compound  theory  remark  result
GaP/Al0.25Ga0.75As on ZnSe0.5Te0.5(001)  ML-HSE06 + spin-orbit coupling  this method failed a lab check  valence band offset (GaP relative to Al0.25Ga0.75As) -0.09 eV
Ge/GaAs0.75P0.125Sb0.125 heterojunction (substrate: AlSb(001))  ML-HSE06 + spin-orbit coupling  this method failed a lab check  valence band offset (Ge relative to GaAs0.75P0.125Sb0.125) 0.36 eV
GaP0.8125As0.1875/Ge heterojunction (substrate: GaAs(001))  ML-HSE06 + spin-orbit coupling  this method failed a lab check  valence band offset (GaAs0.1875P0.8125 relative to Ge) -0.78 eV
AlP0.3125As0.6875/GaSb0.8125As0.1875 heterojunction (substrate: AlP0.3125Sb0.6875(110))  ML-HSE06 + spin-orbit coupling  this method failed a lab check  valence band offset (AlAs0.6875P0.3125 relative to GaAs0.1875Sb0.8125) -1.11 eV
Al0.625In0.375P/Al0.875In0.125Sb heterojunction (substrate: Zn0.625Cd0.375Se(001))  ML-HSE06 + spin-orbit coupling  this method failed a lab check  valence band offset (In0.375Al0.625P relative to In0.125Al0.875Sb) -1.30 eV
Cd0.5Hg0.5Se/GaSb heterojunction (substrate: ZnTe(001))  ML-HSE06 + spin-orbit coupling  this method failed a lab check  valence band offset (Hg0.5Cd0.5Se relative to GaSb) -0.98 eV
In0.75Al0.0625Ga0.1875As/Al0.125In0.875As heterojunction (substrate: In0.875Al0.125As(001))  ML-HSE06 + spin-orbit coupling  this method failed a lab check  valence band offset (In0.75Al0.0625Ga0.1875As relative to In0.875Al0.125As) 0.06 eV
Al0.6875In0.3125As/Ga0.1875In0.8125P heterojunction (substrate: GaAs0.75Sb0.25(001))  ML-HSE06 + spin-orbit coupling  this method failed a lab check  valence band offset (In0.3125Al0.6875As relative to In0.8125Ga0.1875P) 0.12 eV
MgSe/Ge0.28125Si0.71875 heterojunction (substrate: Ge(110))  ML-HSE06 + spin-orbit coupling  this method failed a lab check  valence band offset (MgSe relative to Si0.71875Ge0.28125) -1.85 eV
GaP0.0625As0.9375/AlSb heterojunction (substrate: GaAs0.8125P0.1875(001))  ML-HSE06 + spin-orbit coupling  this method failed a lab check  valence band offset (GaAs0.9375P0.0625 relative to AlSb) -0.77 eV
AlP/In0.3125Al0.6875As on GaSb(001)  ML-HSE06 + spin-orbit coupling  this method failed a lab check  valence band offset (AlP relative to In0.3125Al0.6875As) -0.23 eV
Al0.5Ga0.5As0.5Sb0.5/Al0.375In0.625As heterojunction (substrate: InP(001))  ML-HSE06 + spin-orbit coupling  this method failed a lab check  valence band offset (Al0.5Ga0.5As0.5Sb0.5 relative to In0.625Al0.375As) 0.34 eV
AlSb0.75As0.25/Ga0.3125In0.6875As heterojunction (substrate: InP(001))  ML-HSE06 + spin-orbit coupling  this method failed a lab check  valence band offset (AlAs0.25Sb0.75 relative to In0.6875Ga0.3125As) 0.21 eV
Ga0.75In0.25Sb/In0.125Al0.5625Ga0.3125Sb heterojunction (substrate: GaSb(110))  ML-HSE06 + spin-orbit coupling  this method failed a lab check  valence band offset (In0.25Ga0.75Sb relative to In0.125Al0.5625Ga0.3125Sb) 0.28 eV
In0.75Ga0.25As0.875P0.125/Ga0.5In0.5P heterojunction (substrate: GaSb(110))  ML-HSE06 + spin-orbit coupling  this method failed a lab check  valence band offset (In0.75Ga0.25As0.875P0.125 relative to In0.5Ga0.5P) 0.12 eV
Si0.0625Ge0.84375Sn0.09375/Ge0.9375Si0.0625 heterojunction (substrate: Si0.90625Sn0.09375(001))  ML-HSE06 + spin-orbit coupling  this method failed a lab check  valence band offset (Si0.0625Ge0.84375Sn0.09375 relative to Si0.0625Ge0.9375) 0.20 eV